Estimated by a model fitted to DFT

compound, functional, remark, result
Fd-3m LaRh2(110) on P-3m1 Ta2C(01-11), surrogate r²SCAN+rVV10, -, work of separation per unit area 3.8 J/m^2
Zr(101̄0) deposited on Ni₃C(011̄2), surrogate r²SCAN+rVV10, -, work of separation per unit area 4.57 J/m^2
Im-3m W(110) on Pm-3m LuPd(100), surrogate r²SCAN+rVV10, -, work of separation per unit area 3.72 J/m^2
MgB₂(0001) deposited on Cs₂GeF₆(111), surrogate r²SCAN+rVV10, this method failed a lab check: work of separation, work of separation per unit area 0.27 J/m^2
YMg(100) deposited on Ir₃Si₄(100), surrogate r²SCAN+rVV10, -, work of separation per unit area 3.87 J/m^2
Zr₂Ni(211) deposited on AlTaO₄(010), surrogate r²SCAN+rVV10, this method failed a lab check: work of separation, work of separation per unit area 2.34 J/m^2
F-43m TbNiSb(110) on Fm-3m MgO(100), surrogate r²SCAN+rVV10, -, work of separation per unit area 0.8 J/m^2
Rh₂P(111) deposited on Ti₈Se₃(001), surrogate r²SCAN+rVV10, -, work of separation per unit area 3.23 J/m^2
RuB₂(110) deposited on RuAs₂(001), surrogate r²SCAN+rVV10, this method failed a lab check: work of separation, work of separation per unit area 2.97 J/m^2
Nb(110) on ZrO2(110) (polar orthorhombic hafnia structure), surrogate r²SCAN+rVV10, this method failed a lab check: a work of adhesion's change between two substrates, interface separation energy 2.14 J/m^2
TaB₂(101̄1) deposited on LiZn(100), surrogate r²SCAN+rVV10, -, work of separation per unit area 2.1 J/m^2
W(110) on YSi(010) (CrB structure), surrogate r²SCAN+rVV10, "this method has passed no lab check, and failed one on pairs that react", interface separation energy 2.66 J/m^2